Hi all, just a reminder that the ML-estimated bulk modulus of B2Ni (P6/mmm) is 230 gigapascals. Hi all, just a reminder that the ML-estimated bulk modulus of Ni₀.₈Co₀.₂ is 193 gigapascals. Hi all, just a reminder that the ML-estimated bulk modulus of Cs₀.₁₂Tl₁.₈₈PtCl₆ is 22.4 gigapascals. Hi all, just a reminder that the ML-estimated bulk modulus of TbCl3F2 is 20.6 gigapascals. Hi all, just a reminder that the ML-estimated bulk modulus of CuPtO₃ is 149 gigapascals. Hi all, just a reminder that the ML-estimated bulk modulus of tetragonal Fe₃P₀.₄₇Se₀.₅₃ (#82) is 111 gigapascals.